KNb₀.₅Ta₀.₅O₃/Bi₀.₅Y₀.₅GaO₃ grown on SrSn₀.₂₅Ti₀.₇₅O₃(001) / an ML model of a dielectric-dependent hybrid + spin-orbit coupling (remark: this method failed a lab check) / valence band offset Ev(KTa₀.₅Nb₀.₅O₃) − Ev(Y₀.₅Bi₀.₅GaO₃): -0.92 eV